Approximate values from a learned model for possibly hypothetical materials (not simulated directly)

GdSr4SbO8(100) [Cmmm], from the bulk band edges
functional: ML-DFT-r2SCAN
ionization energy: 4.15 eV

C13H22B2N2Zn(100) [P-1], from the bulk band edges
functional: ML-DFT-HSE06
ionization energy: 5.80 eV

BiAl2F9 [P-3m1], (0001) surface, from the bulk band edges
functional: ML-DFT-r2SCAN
ionization energy: 8.80 eV

Sc2K3SbTe6(20-1) [C2/m], from the bulk band edges
functional: ML-r2SCAN+rVV10
ionization energy: 4.15 eV